A machine-learned model estimated all of the following values to approximate the stated functional; they are not calculations or measurements. Some random noise has been added.

Going by ML-HSE06, the defect binding energy (pair and separate parts all uncharged, positive means bound) for the first-neighbour pair formed by Ni on the Ge sublattice and Al substituting for Si in SiGe, ordered as zinc blende (the real alloy is random) should be about 0.4 eV.
According to ML-HSE06, the pair stabilization energy (energy saved by combining two neutral defects into a neutral complex) for Si (Fd-3m) containing an extra Zn atom between lattice sites and a single Ca atom replacing Si as nearest neighbours equals 3.1 eV.
Checked the ML-HSE06 association energy (energy released on pairing, with all species neutral) for an extra Mo atom between lattice sites as a nearest neighbour of interstitial vanadium in Ge and got 1.8 eV.
For a vacant site bordered by one In and one P in substitutional positions in silicon, ML-HSE06 gives the total binding energy (neutral cluster relative to all its separate neutral parts, positive if bound) as 3.86 eV.
In this work, the pair stabilization energy (energy saved by combining two neutral defects into a neutral complex) for the Ta interstitial next to substitutional Co in germanium at the ML-HSE06 level is about 2.8 eV.
Checked the ML-HSE06 binding energy of the added interstitial for Ge containing a single Zr interstitial attached to a vacancy whose nearest neighbours include four Al (remark: all defects neutral) and got 1.59 eV.
